Machine-learning estimates, not calculations

{"compound": "h-BN", "space_group": "P63/mmc", "system": "Li on B's site next to interstitial Cu", "method": "ML-estimated HSE06", "binding energy (positive if they attract) (Li_B(-2) + Cu_i(+1) → Li_B–Cu_i(-1)) [eV]": 3.75}
{"compound": "cubic Sc2O3", "system": "substitutional Mg on the Sc sublattice beside a Ge_Sc substitution", "method": "estimated HSE06", "binding energy for E_F pinned at the conduction band's bottom [eV]": -0.52}
{"compound": "wurtzite GaN", "system": "0 state of W in interstitial configuration", "method": "surrogate r2SCAN", "long-range migration barrier [eV]": 1.56}
{"compound": "monoclinic HfO2", "system": "first-neighbour pair formed by Y occupying one Hf site and the Si-on-O substitution", "method": "estimated HSE06", "remark": "shallow levels aren't counted", "energy of the -2/-3 transition above the valence band top [eV]": 3.86}